{"compound": "HfB₂ on a BAs(110) substrate", "method": "ML-r2SCAN meta-GGA", "interfacial energy per unit area (γ_int) [J m⁻²]": 2.30}
{"compound": "Ti3Au on AlN(000-1)", "method": "ML-r2SCAN meta-GGA", "interfacial energy per unit area (γ_int) [J m⁻²]": 1.76}